C12H13ClO4 (P-1) by ML-r2SCAN with spin–orbit coupling → VB spin splitting 0.00 meV
Mg2Zn2TeSe2O (P1) by ML-hybrid DFT (HSE06) → sub-bandgap reflectance 0.153
NiCu2Ge2 (I4/mmm) by ML-DFT (r2SCAN) → −Re(ε)/Im(ε) at a wavelength of 633 nm 0.56
C2/m NiPS3(001) on Pm-3m Ca3BiN(110) by ML-r2SCAN+rVV10 with HSE06 band edges → conduction band offset of NiPS3 with respect to Ca3BiN -0.06 eV